ML estimates for real and hypothetical materials (not first-principles results).

HgCd2Te3 (I-4m2), at 300 K by ML-r²SCAN → phonon thermal conductivity of the isotopically pure crystal 1.04 W m⁻¹ K⁻¹
yttrium platinum germanide YPtGe (Pnma) by ML-r²SCAN → ρ(300 K) 34.1 μΩ·cm